Ca$_2$AuZn (space group R3m, rhombohedral)
functional: ML-r²SCAN+rVV10
shear elastic modulus: 12 GPa

HfTi$_2$N (space group Pbam, orthorhombic)
functional: ML-r²SCAN
compression modulus: 167 GPa

InSb$_{0.0625}$As$_{0.9375}$/In$_{0.4375}$Ga$_{0.5625}$As$_{0.3125}$Sb$_{0.6875}$ interface on a (001) InP substrate
functional: ML-HSE06+SOC
remark: this method failed a lab check
CBO (second layer − the first layer): 0.6 eV

ZnGeAsP (space group Cc, monoclinic)
functional: ML-r²SCAN
shear elastic modulus: 50 GPa